Neural-network predictions (not calculations):

ML-r²SCAN gives Zn$_{0.4}$Mg$_{0.27}$Hf$_{0.19}$Si$_{0.14}$O$_{1.034}$N$_{0.197}$ glass (remark: a learned potential made the glass) a total dielectric constant (electronic + ionic) of 13.
ML-r²SCAN gives the (100) facet of tetragonal FeCoP (P4/nmm, no. 129) a surface energy γ of 2.0 J/m2.
ML-r2SCAN+rVV10 predicts that tungsten diselenide monolayer on a cobalt disilicide (110) electrode has an unrelaxed W$_{sep}$ of 0.5 J/m2.
ML-r2SCAN+rVV10 gives C10H10N4O6 (Fdd2) a shear elastic modulus of 8 GPa.
ML-HSE06 predicts that monoclinic Sm$_2$Mg$_2$Zn$_4$S$_9$ (C2/c, no. 15) (remark: 4f levels left out) has a predicted band gap E$_g$ of 3.0 eV.
ML-r2SCAN+rVV10 predicts that tetragonal SrPdScIn$_3$ (P4/nmm, no. 129) has a shear elastic modulus of 27 GPa.
ML-r2SCAN+rVV10 with HSE06 band edges gives the indium(101)/rock salt-type sodium chloride (110) interface an electron barrier height of 2.5 eV.
ML-r2SCAN with HSE06 band edges predicts that iron incorporated on the nickel sublattice (Fe$_{\mathrm{Ni}}$) in triclinic NiZnP$_2$O$_7$ (P$\bar{1}$, no. 2) (remark: further charges may be stable) has an acceptor ionization energy (0/-) of 4.8 eV.
ML-r2SCAN+rVV10 gives the (11$\bar{2}$0) facet of rhombohedral KGaAl$_2$SrP$_4$ (R3m, no. 160) a surface energy γ of 0.8 J/m2.
ML-r²SCAN predicts that a neutral oxygen vacancy (V$_{\mathrm{O}}$) in rhombohedral K$_3$Na$_9$BiNb$_3$O$_{16}$ (R3m, no. 160) (in the oxygen-rich limit) has a formation energy E$_f$ of 2.1 eV.
ML-HSE06 gives triclinic NaPa$_2$TlIn$_2$Cl$_{12}$ (P$\bar{1}$, no. 2) a predicted band gap E$_g$ of 2.6 eV.
ML-r2SCAN+rVV10 predicts that tetragonal ScIn$_3$Se$_6$ (I4$_1$/a, no. 88) (remark: without LO-TO splitting) has a highest phonon wavenumber at q = 0 (without LO–TO splitting) of 255 cm-1.
ML-r2SCAN+D3 predicts that Si$_{45}$Ga$_{20}$Se$_{35}$ glass (remark: a learned potential made the glass) has an energy of formation of -0.3 eV per atom.
ML-HSE06 gives AmMg3H3Cl6 (P1) a high-frequency dielectric constant of 3.1.
ML-r2SCAN+rVV10 with HSE06 band edges gives P4/nmm PrOBr(001) on Ia-3 Dy2O3(110) (remark: 4f levels left out) a band offset VBM(film) − VBM(substrate) of -1.7 eV.
ML-r2SCAN with HSE06 band edges predicts that lithium incorporated on the magnesium sublattice (Li$_{\mathrm{Mg}}$) in orthorhombic Mg$_2$InPN$_4$ (Pmn2$_1$, no. 31) (remark: further charges may be stable) has an acceptor ionization energy (0/-) of 1.0 eV.
ML-r2SCAN+rVV10 gives the titanium nitride (001)/scheelite-type calcium molybdate (112) interface (remark: this method failed a lab check) a work of separation W$_{sep}$ of 1.0 J/m2.
ML-r²SCAN predicts that the interface between ScPd$_2$Ga and silicon(111) has a specific interface energy γ$_i$ of 0.2 J/m2.
ML-r²SCAN gives tetragonal LaFeGa$_5$ (P4/mmm, no. 123) a shear elastic modulus of 50 GPa.
ML-r2SCAN+U and HSE06 predicts that tetragonal SnGeVO$_6$ (P4$_2$nm, no. 102) has a high-frequency dielectric constant of 5.0.
ML-r2SCAN, quasi-harmonic to first order predicts that B2 ScPd has a mean linear thermal expansion coefficient at 300 K from r2SCAN of 13 ppm/K.
ML-r²SCAN predicts that monoclinic La$_2$PtSi$_2$ (C2/m, no. 12) has a plasma frequency ω$_p$ of 2.1 eV.
ML-r²SCAN gives orthorhombic Zr$_4$InCoRu$_3$Rh$_3$ (Pmm2, no. 25) a predicted band gap E$_g$ of 0.0 eV.
ML-HSE06 predicts that triclinic CuAl$_2$Po$_3$I (P1, no. 1) has a predicted band gap E$_g$ of 1.7 eV.
ML-HSE06 with spin–orbit coupling predicts that AlAs0.25Sb0.75/GaSb on Al0.5Ga0.5Sb(001) (remark: this method failed a lab check) has a band offset VBM(first layer) − VBM(second layer) of -0.5 eV.
ML-r²SCAN predicts that Ag$_{18}$As$_{70}$Se$_{12}$ glass (remark: a learned potential made the glass) has a total dielectric constant (electronic + ionic) of 24.
ML-HSE06 with spin–orbit coupling gives Zn$_x$Cd$_{1-x}$Se (x = 0.5)/Hg$_{0.0625}$Zn$_{0.375}$Mg$_{0.5625}$Se$_{0.8125}$Te$_{0.1875}$, pseudomorphic on InAs(110) (remark: this method failed a lab check) a band offset VBM(first layer) − VBM(second layer) of 0.1 eV.
ML-r2SCAN+rVV10 with HSE06 band edges predicts that the rubidium fluoride (100) (Fm$\bar{3}$m)/silver sulfate (001) (Fddd) heterojunction, coincidence cell 2 has a band offset VBM(film) − VBM(substrate) of -1.9 eV.
ML-r2SCAN+rVV10 predicts that monoclinic PdBiSb (Cm, no. 8) has a plasma frequency ω$_p$ of 3.5 eV.
ML-r²SCAN gives orthorhombic Sc$_2$Pd$_5$Ag (Pbam, no. 55) a plasma frequency ω$_p$ of 3.8 eV.
ML-r2SCAN+rVV10 gives monoclinic Ba$_4$SiSeI$_2$ (P2/m, no. 10) a ΔE$_f$ of -1.6 eV per atom.
ML-r2SCAN with HSE06 band edges gives the interface between tungsten diboride and F-terminated diamond(100) (remark: this method failed a lab check) an electron barrier height of 1.6 eV.